Approximate values: calculated results with some random noise added.

If you need the energy change on moving the impurity from the main interface site to a substitutional site in the second atomic layer of Si for arsenic substituted for germanium or silicon at the interface of Si₀.₅Ge₀.₅ grown on Si(111) (1.95·10¹⁴ at./cm²) (remark: the alloy is an ordered stand-in), approximate r2SCAN gives 0.0 eV.
In the case of vacancy-assisted diffusion of substitutional copper on tungsten sites in W (tungsten), the vacancy–solute binding energy (positive values indicate attraction) from approximate r2SCAN is about 0.3 eV.
The approximate r2SCAN data give the charge-state transition level (0/-) referenced to the VBM for La on Zr's site next to Ti on Hf's site in HfZrO4 (Pc, an ordered alloy) as -0.03 eV.
Approximate PBE0 predicts the E_bind for P(Si) (q = +1) + V(O) (q = +2) ⇌ (P(Si)–V(O)) (q = +3) (> 0 is attractive) for the P(Si)-V(O) complex in zircon-type hafnium silicate to be -0.54 eV.
If you need the n-type Schottky barrier for NbB2 on 4H-SiC(000-1) (remark: this method failed its lab check), approximate r2SCAN with HSE06 band edges gives 0.8 eV.
In this work, the highest TS energy among impurity hops for vacancy-assisted diffusion of substitutional fluorine on oxygen sites in tetragonal tin monoxide (P4/nmm, q = +1) at the approximate HSE06 level is about 1.2 eV.
For a system consisting of migration of the chromium interstitial in diamond-cubic carbon (Fd3̄m, q = 0) (remark: At the highest saddle the closed shell isn't the lowest electronic state), the approximate r2SCAN three-dimensional migration energy is about 3.27 eV.
What does approximate r2SCAN give for the highest TS energy among impurity hops of vacancy-assisted diffusion of substitutional palladium on tantalum sites in WC-type tantalum nitride (P6̄m2)? about 2.0 eV.
Applied to the V(O)-V(Zr) complex in m-zirconium dioxide, approximate r2SCAN gives the lowest total energy found for defects 5.02 Å apart minus that of the nearest pair in the -2 charge state as 1.6 eV.
As for 1L-MoₓW₁₋ₓS₂ (x = 0.5)/1L-MoS₂, the conduction band offset of Mo₀.₅W₀.₅S₂ with respect to MoS₂ with approximate r2SCAN+rVV10 with HSE06 band edges comes out at about 0.03 eV.
At the approximate r2SCAN level, the lowest total energy found for defects 3.89 Å apart minus that of the nearest pair in the -1 charge state for the Al(Si)-Hf(Si) complex in β-silicon nitride is about -0.61 eV.
The approximate HSE06 value of the metastable charge-state transition level (0/-) under the CBM for Al on Si's site next to a vacancy of O in α-quartz SiO2 (P3221) is 4.16 eV.
Density functional theory with approximate r2SCAN+rVV10 with HSE06 band edges puts the valence band offset of MoSeS with respect to WSe₂ for 1L-WSe₂/1L-MoSeS (remark: this method failed a lab check: barrier for holes) at about -0.62 eV.
Density functional theory with approximate r2SCAN puts the interfacial segregation energy relative to bulk GaAs for H as an interstitial at the interface of Al0.5Ga0.5As on GaAs(001) (1.56×10¹⁴ per cm²) at -0.08 eV.
Going by approximate HSE06 with spin–orbit coupling, the valence band offset of Al₀.₂₅Ga₀.₇₅Sb with respect to In₀.₆₂₅Al₀.₃₇₅As₀.₈₁₂₅Sb₀.₁₈₇₅ for the junction between AlₓGa₁₋ₓSb (x = 0.25) and In₀.₆₂₅Al₀.₃₇₅As₀.₈₁₂₅Sb₀.₁₈₇₅, (001) orientation, at the in-plane lattice constant of GaSb should be 0.40 eV.
